Surrogate-model predictions

According to ML-estimated r2SCAN+rVV10, anosovite-type Ta$_{3}$N$_{5}$(023) with a MAX-phase Ti$_{2}$GaN(0001) overlayer (remark: this method failed a lab check: work of separation) has an ideal work of separation of 3.65 J m-2. At the ML-estimated r2SCAN+rVV10 level, anti-ThCr2Si2-type La$_{2}$BiO$_{2}$(103) with a tetragonal Hf$_{2}$Ge(112) overlayer shows an ideal work of separation of 2.02 J m-2. At the ML-estimated r2SCAN+rVV10 level, I41md NbP(001) on Fm-3m ZrN(100) shows an ideal work of separation of 4.99 J m-2. According to ML-estimated r2SCAN+rVV10, tetragonal BaTiO$_{3}$(100) with an orthorhombic Pd$_{3}$Te$_{2}$(010) overlayer (remark: this method failed a lab check: work of separation) has an ideal work of separation of 1 J m-2. At the ML-estimated r2SCAN+rVV10 level, hexagonal CaIn$_{2}$P$_{2}$(0001) with a Cu3Au-type VIr$_{3}$(111) overlayer (remark: this method failed a lab check: work of separation) shows an ideal work of separation of 2.72 J m-2. At the ML-estimated r2SCAN+rVV10 level, hexagonal HfB$_{2}$(10$\bar{1}$1) with a tetragonal Ni$_{3}$P(100) overlayer shows an ideal work of separation of 4.08 J m-2. According to ML-estimated r2SCAN+rVV10, Fd-3m Fe3O4(100) on Fm-3m LiF(100) (remark: this method failed a lab check: work of separation) has an ideal work of separation of 1.36 J m-2. At the ML-estimated r2SCAN+rVV10 level, tetragonal Hf$_{2}$Si(001) with a cubic V$_{3}$Ge(100) overlayer shows an ideal work of separation of 4.39 J m-2. According to ML-estimated r2SCAN+rVV10, C2/m Ga2O3(100) on Pa-3 RuSe2(100) has an ideal work of separation of 0.48 J m-2. At the ML-estimated r2SCAN+rVV10 level, tetragonal Y$_{2}$Ge$_{2}$O$_{7}$(001) with a t-HfO$_{2}$(001) overlayer shows an ideal work of separation of 1.85 J m-2. According to ML-estimated r2SCAN+rVV10, Fd-3m LuRh2(100) on Pm-3n Nb3Au(111) has an ideal work of separation of 4.52 J m-2. According to ML-estimated r2SCAN+rVV10, cubic RuSe$_{2}$(100) with an orthorhombic Pb$_{2}$OClF(010) overlayer has an ideal work of separation of 0.74 J m-2. At the ML-estimated r2SCAN+rVV10 level, Mg(0001) on top of Ta$_{2}$Si(112) (CuAl2 structure) (remark: this method has passed no lab check, and failed one on pairs that react) shows an ideal work of separation of 2.3 J m-2. According to ML-estimated r2SCAN+rVV10, B1 LiF(100) with a hexagonal ScTe(10$\bar{1}$3) overlayer (remark: this method failed a lab check: work of separation) has an ideal work of separation of 0.54 J m-2. At the ML-estimated r2SCAN+rVV10 level, Fm-3m KBr(100) on Pmc21 ScAlN2(010) [wurtzite (10-10)] shows an ideal work of separation of 0.59 J m-2. According to ML-estimated r2SCAN+rVV10, rhombohedral SmSI(0001) with a hexagonal BeO(0001)A overlayer has an ideal work of separation of 0.26 J m-2. According to ML-estimated r2SCAN+rVV10, rhombohedral MgPdF$_{6}$(11$\bar{2}$0) with a cubic Fe$_{4}$N(100) overlayer (remark: this method failed a lab check: work of separation) has an ideal work of separation of 4.02 J m-2. At the ML-estimated r2SCAN+rVV10 level, P4132 Ta3Al2C(100) on Pm-3n Mo3Ge(100) shows an ideal work of separation of 5.03 J m-2. At the ML-estimated r2SCAN+rVV10 level, P-AuBr(001) with a B1 NaI(100) overlayer shows an ideal work of separation of 0.17 J m-2. At the ML-estimated r2SCAN+rVV10 level, orthorhombic perovskite BaTiO$_{3}$(100) with a cubic Ca(110) overlayer (remark: this method failed a lab check: work of separation) shows an ideal work of separation of 2.38 J m-2. According to ML-estimated r2SCAN+rVV10, orthorhombic NbB(001) with a hexagonal Dy(0001) overlayer has an ideal work of separation of 3.6 J m-2. According to ML-estimated r2SCAN+rVV10, antiperovskite Ti$_{3}$AlC(100) with a cubic Ca(100) overlayer has an ideal work of separation of 1.55 J m-2. At the ML-estimated r2SCAN+rVV10 level, tetragonal TaAs(103) with a TiSi$_{2}$(021) (Cmcm) overlayer shows an ideal work of separation of 2.85 J m-2. According to ML-estimated r2SCAN+rVV10, orthorhombic Ca$_{2}$Si(100) with a tetragonal Ba$_{2}$Nb$_{5}$O$_{9}$(001) overlayer (remark: this method failed a lab check: work of separation) has an ideal work of separation of 1.83 J m-2.